{"formula": "Ir(111)–1L PbI2 interface", "xc": "ML-r2SCAN+rVV10", "unrelaxed work of separation [J/m²]": 0.45}
{"formula": "MoSi2(110)–1L Bi2Se3 interface", "xc": "ML-r2SCAN+rVV10", "unrelaxed work of separation [J/m²]": 1.21}
{"formula": "monolayer Bi2Se3 on Y(0001)", "xc": "ML-r2SCAN+rVV10", "unrelaxed work of separation [J/m²]": 5.33}
{"formula": "monolayer HfSe2 on Y(10-10)", "xc": "ML-r2SCAN+rVV10", "unrelaxed work of separation [J/m²]": 2.08}
{"formula": "monolayer GeS on ZrSiTe", "xc": "ML-r2SCAN+rVV10", "unrelaxed work of separation [J/m²]": 0.29}
{"formula": "Sb(0001)–1L SnSe interface", "xc": "ML-r2SCAN+rVV10", "unrelaxed work of separation [J/m²]": 0.37}
{"formula": "Rh(110)–1L GaS interface", "xc": "ML-r2SCAN+rVV10", "unrelaxed work of separation [J/m²]": 1.44}
{"formula": "Nb(110)–1L HfS2 interface", "xc": "ML-r2SCAN+rVV10", "unrelaxed work of separation [J/m²]": 2.47}
{"formula": "CuZn(110)–1L MoTe2 interface", "xc": "ML-r2SCAN+rVV10", "unrelaxed work of separation [J/m²]": 0.70}
{"formula": "Pd(110)–1L h-BN interface", "xc": "ML-r2SCAN+rVV10", "unrelaxed work of separation [J/m²]": 0.74}
{"formula": "Pt(111)–1L InSe interface", "xc": "ML-r2SCAN+rVV10", "unrelaxed work of separation [J/m²]": 0.88}
{"formula": "TaN(100)–1L WSi2N4 interface", "xc": "ML-r2SCAN+rVV10", "unrelaxed work of separation [J/m²]": 0.76}
{"formula": "Sb(0001)–1L ZrNCl interface", "xc": "ML-r2SCAN+rVV10", "unrelaxed work of separation [J/m²]": 0.20}
{"formula": "TaSe2–1L SnSe2 interface", "xc": "ML-r2SCAN+rVV10", "unrelaxed work of separation [J/m²]": 0.24}
{"formula": "Mo(100)–1L PtTe2 interface", "xc": "ML-r2SCAN+rVV10", "unrelaxed work of separation [J/m²]": 2.93}
{"formula": "CoSi2(110)–1L MoS2 interface", "xc": "ML-r2SCAN+rVV10", "unrelaxed work of separation [J/m²]": 0.66}
{"formula": "monolayer ZrS2 on Ta2Se", "xc": "ML-r2SCAN+rVV10", "unrelaxed work of separation [J/m²]": 0.43}
{"formula": "monolayer SnS on TiN(100)", "xc": "ML-r2SCAN+rVV10", "unrelaxed work of separation [J/m²]": 0.74}
{"formula": "Zn(0001)–1L MoSe2 interface", "xc": "ML-r2SCAN+rVV10", "unrelaxed work of separation [J/m²]": 0.46}
{"formula": "Ti(0001)–1L ZrNCl interface", "xc": "ML-r2SCAN+rVV10", "unrelaxed work of separation [J/m²]": 1.57}
{"formula": "monolayer ZrS3 on In(101)", "xc": "ML-r2SCAN+rVV10", "unrelaxed work of separation [J/m²]": 0.41}
{"formula": "Co(10-10)–1L Bi2Te3 interface", "xc": "ML-r2SCAN+rVV10", "unrelaxed work of separation [J/m²]": 2.18}
{"formula": "monolayer MoSi2N4 on VN(100)", "xc": "ML-r2SCAN+rVV10", "unrelaxed work of separation [J/m²]": 0.44}
{"formula": "monolayer ZrS2 on RhTe2", "xc": "ML-r2SCAN+rVV10", "unrelaxed work of separation [J/m²]": 0.28}